Compound	Space group	Method	Conduction-band density-of-states effective mass [m0]
K₂CdRuO₅	No. 71	ML-DFT (r2SCAN)	9.3
LaAs3S6	Pban	ML-r2SCAN+rVV10	0.98
Li3Tl(NO4)2	C2/m	ML-DFT (r2SCAN)	0.88
La₆Si₂VTe₁₄	No. 143	ML-DFT (r2SCAN)	1.06
Cs₃Sc(VO₄)₂	No. 164	ML-DFT (r2SCAN)	2.66
Ca₇SnO₄(AlO₃)₃Br	No. 4	ML-DFT (r2SCAN)	0.47
MgSiF₆ (magnesium silicofluoride)	No. 54	ML-DFT (r2SCAN)	0.58
BaAu₂F₈	No. 97	ML-DFT (r2SCAN)	8.7
BaEr₂S₄	No. 62	ML-r2SCAN+rVV10	0.55
Ca2V4SiSnO16	P2	ML-DFT (r2SCAN)	6.8
Pu3MnTl6Br21	P212121	ML-r2SCAN+rVV10	12.2
BaSrH₂F₆	No. 15	ML-DFT (r2SCAN)	0.57
K2SrMgCl6	P21/c	ML-r2SCAN+rVV10	0.42
Na₈Ga₇BS₁₆O₄₈	No. 2	ML-DFT (r2SCAN)	2.8
Mg3TeSe2	R32	ML-r2SCAN+rVV10	0.238
C₉Cl₁₈B₁₀	No. 32	ML-r2SCAN+rVV10	6.4